Within ML-r2SCAN+U, Ag2CoO2 (P21/c) (at 300 K) is found to have a percentage contribution of four-phonon processes to the scattering of heat-carrying phonons of 15.9.